Estimated by a model fitted to DFT

Calculations on an AlB2(0001) [P6/mmm]/Tb2O2Te(103) [I4/mmm] junction with ML-predicted r²SCAN+rVV10 (remark: this method failed a lab check: work of separation) yield a work of separation of 1.2 J/m².
Calculations on a Fe2B(001) [I4/mcm]/TlBr(100) [Pm-3m] junction with ML-predicted r²SCAN+rVV10 (remark: this method failed a lab check: work of separation) yield a work of separation of 0.66 J/m².
With ML-predicted r²SCAN+rVV10, we obtain for a LiPd(10-10) [P-6m2]/SrSnO3(001) [Pnma] junction (remark: this method failed a lab check: work of separation) a work of separation of 1.77 J/m².
Calculations on an YAg(111) [Pm-3m]/Ni3C(01-12) [R-3c] junction with ML-predicted r²SCAN+rVV10 yield a work of separation of 3.97 J/m².
With ML-predicted r²SCAN+rVV10, we obtain for a MgO2H2(0001) [P-3m1]/CaTiO3(001) [Pnma] junction a work of separation of 0.54 J/m².
With ML-predicted r²SCAN+rVV10, we obtain for a LaZn5(0001) [P6/mmm]/YGa2(0001) [P6/mmm] junction a work of separation of 2.57 J/m².
Calculations on an Er(0001) [P6_3/mmc]/TbZn(110) [Pm-3m] junction with ML-predicted r²SCAN+rVV10 yield a work of separation of 2.37 J/m².
Calculations on a LiZn(111) [Fd-3m]/PdCoO2(01-12) [R-3m] junction with ML-predicted r²SCAN+rVV10 yield a work of separation of 1.87 J/m².
Calculations on a CoGa(111) [Pm-3m]/MgAu(111) [Pm-3m] junction with ML-predicted r²SCAN+rVV10 yield a work of separation of 2.69 J/m².
Calculations on a Cu(111) [Fm-3m]/Ni3P(110) [I-4] junction with ML-predicted r²SCAN+rVV10 yield a work of separation of 3.05 J/m².
Calculations on Fm-3m Ni(110) on Cmc21 Ag5SbS4(110) with ML-predicted r²SCAN+rVV10 (remark: this method failed a lab check: work of separation) yield a work of separation of 2.46 J/m².
Calculations on an Os(0001) [P6_3/mmc]/Ru(10-11) [P6_3/mmc] junction with ML-predicted r²SCAN+rVV10 yield a work of separation of 6.44 J/m².
Calculations on a LiCl(100) [Fm-3m]/ZrO2(100) [P4_2/nmc] junction with ML-predicted r²SCAN+rVV10 yield a work of separation of 1.08 J/m².
With ML-predicted r²SCAN+rVV10, we obtain for a TiSi2(001) [Cmcm]/OsSb2(101) [Pnnm] junction (remark: this method failed a lab check: work of separation) a work of separation of 2.19 J/m².
Calculations on a Zr(0001) [P6_3/mmc]/ZrTe(10-10) [P-6m2] junction with ML-predicted r²SCAN+rVV10 yield a work of separation of 2.31 J/m².
Calculations on Fm-3m TiN(100) on Pnnm PtGe2(010) with ML-predicted r²SCAN+rVV10 yield a work of separation of 1.43 J/m².